Fe₃Al(111)/MgH₂(100) junction
functional: ML-r2SCAN+rVV10
remark: this method failed a lab check
separation work: 1.75 J/m2

TmMg(111)/Po(110) junction
functional: ML-r2SCAN+rVV10
remark: this method failed a lab check
separation work: 3.15 J/m2

LaPd₃(111)/SrBi₂Ta₂O₉(100) junction
functional: ML-r2SCAN+rVV10
remark: this method failed a lab check
separation work: 1.93 J/m2

CsF(110)/TiO₂(100) (P4₂/mnm) junction
functional: ML-r2SCAN+rVV10
remark: this method failed a lab check
separation work: 0.29 J/m2

MoSe₂(0001)/ScPdSb(100) junction
functional: ML-r2SCAN+rVV10
remark: this method failed a lab check
separation work: 0.64 J/m2

In(001)/TaTe₄(110) junction, lattice match 2
functional: ML-r2SCAN+rVV10
remark: this method failed a lab check
separation work: 0.55 J/m2

F-43m GaSb(110) on F-43m BAs(100)
functional: ML-r2SCAN+rVV10
remark: this method failed a lab check
separation work: 1.30 J/m2

Ba₃GeO(010)/HfN(100) junction
functional: ML-r2SCAN+rVV10
remark: this method failed a lab check
separation work: 1.16 J/m2

LuS(100)/CaAl₄O₇(110) junction, lattice match 2
functional: ML-r2SCAN+rVV10
remark: this method failed a lab check
separation work: 1.57 J/m2

CuAlTe₂(001)/ZnF₂(110) junction
functional: ML-r2SCAN+rVV10
remark: this method failed a lab check
separation work: 0.51 J/m2

P-4m2 HgCdTe2(001) [zincblende (100)] on Pmc21 AlGaN2(100) [wurtzite (11-20)]
functional: ML-r2SCAN+rVV10
remark: this method failed a lab check
separation work: 0.59 J/m2

cubic TaN(100)/PrN(100) junction
functional: ML-r2SCAN+rVV10
remark: this method failed a lab check
separation work: 1.60 J/m2

NdSe(100)/La₂SiO₅(010) junction
functional: ML-r2SCAN+rVV10
remark: this method failed a lab check
separation work: 0.78 J/m2

TmIn₃(111)/Co₂MnSi(111) junction
functional: ML-r2SCAN+rVV10
remark: this method failed a lab check
separation work: 3.11 J/m2

AlB2-type YSi₂(10-10)/ZnGeP₂(110) junction, lattice match 2
functional: ML-r2SCAN+rVV10
remark: this method failed a lab check
separation work: 1.14 J/m2

Ca₃PN(100)/tetragonal PbTiO₃(100) junction
functional: ML-r2SCAN+rVV10
remark: this method failed a lab check
separation work: 2.19 J/m2

P6/mmm LaZn5(0001) on Pmc21 AlGaN2(010) [wurtzite (10-10)], fit 3
functional: ML-r2SCAN+rVV10
remark: this method failed a lab check
separation work: 2.31 J/m2

AlTi₄N₃(0001)/AgAlSe₂(103) junction
functional: ML-r2SCAN+rVV10
remark: this method failed a lab check
separation work: 2.82 J/m2

LaGa₂(0001)/BeSe(110) junction
functional: ML-r2SCAN+rVV10
remark: this method failed a lab check
separation work: 1.26 J/m2

ZrB₂(10-11)/monoclinic HfZrO₄(102) [ferroelectric hafnia (210)] junction
functional: ML-r2SCAN+rVV10
remark: this method failed a lab check
separation work: 1.80 J/m2

Rb₂Te(111)/CaNb₂O₆(100) junction
functional: ML-r2SCAN+rVV10
remark: this method failed a lab check
separation work: 1.07 J/m2

Bi₂OS₂(001)/In₂Se₃(10-10) junction
functional: ML-r2SCAN+rVV10
remark: this method failed a lab check
separation work: 0.35 J/m2

P42/nmc HgI2(001) on Fm-3m NdSe(100)
functional: ML-r2SCAN+rVV10
remark: this method failed a lab check
separation work: 1.14 J/m2

PtSi(011)/IrAs₃(100) junction
functional: ML-r2SCAN+rVV10
remark: this method failed a lab check
separation work: 1.94 J/m2